Estimated by a model fitted to DFT

{"compound": "cubic HfRu (110)/tetragonal Cu₂CdSnTe₄ (001)", "method": "surrogate r2SCAN+rVV10", "remark": "this method failed a lab check: work of separation", "ideal work of separation (W_sep) [J m⁻²]": 2.1}
{"compound": "cubic NdHg (110)/monoclinic Cu₂SnS₃ (010)", "method": "surrogate r2SCAN+rVV10", "remark": "this method failed a lab check: work of separation", "ideal work of separation (W_sep) [J m⁻²]": 2.32}
{"compound": "hexagonal TaSi₂ (10-10)/cubic YN (100)", "method": "surrogate r2SCAN+rVV10", "remark": "this method failed a lab check: work of separation", "ideal work of separation (W_sep) [J m⁻²]": 2.05}
{"compound": "cubic Au (110)/orthorhombic W₂C (010)", "method": "surrogate r2SCAN+rVV10", "ideal work of separation (W_sep) [J m⁻²]": 3.25}
{"compound": "trigonal IrGe₄ (0001)/cubic Na (111)", "method": "surrogate r2SCAN+rVV10", "ideal work of separation (W_sep) [J m⁻²]": 1.44}
{"compound": "hexagonal Os (0001)/cubic LaB₆ (111)", "method": "surrogate r2SCAN+rVV10", "ideal work of separation (W_sep) [J m⁻²]": 3.42}
{"compound": "orthorhombic GeSe (100)/rhombohedral NaHoS₂ (10-11)", "method": "surrogate r2SCAN+rVV10", "ideal work of separation (W_sep) [J m⁻²]": 0.41}
{"compound": "rhombohedral TeO₃ (01-12)/hexagonal CuScO₂ (11-20)", "method": "surrogate r2SCAN+rVV10", "ideal work of separation (W_sep) [J m⁻²]": 1.99}
{"compound": "P4/nmm LaOF(001) on I-42d MgGeP2(001)", "method": "surrogate r2SCAN+rVV10", "ideal work of separation (W_sep) [J m⁻²]": 1.59}
{"compound": "TiAl-terminated Ti₃AlC (001)–CoAl (110) interface", "method": "surrogate r2SCAN+rVV10", "remark": "this method has passed no lab check, and failed one on pairs that react", "separation work [J m⁻²]": 3.46}
{"compound": "hexagonal MoP (0001)/cubic Si (111)", "method": "surrogate r2SCAN+rVV10", "remark": "this method failed a lab check: work of separation", "ideal work of separation (W_sep) [J m⁻²]": 4.31}
{"compound": "hexagonal Os (10-11)/orthorhombic TiGe₂ (001)", "method": "surrogate r2SCAN+rVV10", "ideal work of separation (W_sep) [J m⁻²]": 5.15}
{"compound": "Pnnm Pd2B(010) on Pmmn Cu3Al(100)", "method": "surrogate r2SCAN+rVV10", "ideal work of separation (W_sep) [J m⁻²]": 2.63}
{"compound": "Ni₂B (101)–La (001) interface", "method": "surrogate r2SCAN+rVV10", "remark": "this method has passed no lab check, and failed one on pairs that react", "separation work [J m⁻²]": 3.46}
{"compound": "tetragonal Zr₂Ni (110)/cubic TaIr₃ (100)", "method": "surrogate r2SCAN+rVV10", "ideal work of separation (W_sep) [J m⁻²]": 5.69}
{"compound": "cubic Ac (111)/hexagonal WN (10-12)", "method": "surrogate r2SCAN+rVV10", "ideal work of separation (W_sep) [J m⁻²]": 3.08}
{"compound": "Pm-3m Pd3Sn(100) on P4/mmm MnPt(101)", "method": "surrogate r2SCAN+rVV10", "ideal work of separation (W_sep) [J m⁻²]": 3.5}
{"compound": "cubic LuPd (110)/orthorhombic TiGe₂ (010)", "method": "surrogate r2SCAN+rVV10", "ideal work of separation (W_sep) [J m⁻²]": 2.33}
{"compound": "cubic Ni (111)/orthorhombic SrIn₂O₄ (100)", "method": "surrogate r2SCAN+rVV10", "remark": "this method failed a lab check: work of separation", "ideal work of separation (W_sep) [J m⁻²]": 2.35}
{"compound": "cubic Ca (110)/orthorhombic YGe (111)", "method": "surrogate r2SCAN+rVV10", "ideal work of separation (W_sep) [J m⁻²]": 1.49}
{"compound": "tetragonal Ni₃P (100)/cubic Ni₃Ge (111)", "method": "surrogate r2SCAN+rVV10", "ideal work of separation (W_sep) [J m⁻²]": 3.47}
{"compound": "cubic NdSe (100)/tetragonal GeO₂ (100)", "method": "surrogate r2SCAN+rVV10", "remark": "this method failed a lab check: work of separation", "ideal work of separation (W_sep) [J m⁻²]": 1.67}
{"compound": "orthorhombic ZrSi (010)/tetragonal Sn (100)", "method": "surrogate r2SCAN+rVV10", "ideal work of separation (W_sep) [J m⁻²]": 1.45}
{"compound": "Rh(001) on SrMoO4(001) (scheelite structure)", "method": "surrogate r2SCAN+rVV10", "remark": "this method failed a lab check: a work of adhesion's change between two substrates", "separation work [J m⁻²]": 0.97}
{"compound": "Pm-3n Nb3Ge(111) on Fm-3m Na2Se(111)", "method": "surrogate r2SCAN+rVV10", "remark": "this method failed a lab check: work of separation", "ideal work of separation (W_sep) [J m⁻²]": 0.95}
{"compound": "Pnma Ir2Si(001) on I41md NbAs(103)", "method": "surrogate r2SCAN+rVV10", "ideal work of separation (W_sep) [J m⁻²]": 2.68}
{"compound": "cubic Cu₃Au (111)/cubic Rh₂P (111)", "method": "surrogate r2SCAN+rVV10", "ideal work of separation (W_sep) [J m⁻²]": 2.49}
{"compound": "orthorhombic HfSi₂ (010)/hexagonal Nb₃Se₄ (11-20)", "method": "surrogate r2SCAN+rVV10", "ideal work of separation (W_sep) [J m⁻²]": 1.83}
{"compound": "Im-3m Li(110) on Cmc21 BaZnF4(010)", "method": "surrogate r2SCAN+rVV10", "remark": "this method failed a lab check: work of separation", "ideal work of separation (W_sep) [J m⁻²]": 0.76}
{"compound": "cubic NiMnSb (100)/cubic CaS (100)", "method": "surrogate r2SCAN+rVV10", "remark": "this method failed a lab check: work of separation", "ideal work of separation (W_sep) [J m⁻²]": 1.61}
{"compound": "Pnma TiB(101) on P4/mmm TaRu(101)", "method": "surrogate r2SCAN+rVV10", "ideal work of separation (W_sep) [J m⁻²]": 4.81}
{"compound": "hexagonal Zr₅Si₃ (0001)/orthorhombic CoB (001)", "method": "surrogate r2SCAN+rVV10", "ideal work of separation (W_sep) [J m⁻²]": 4.07}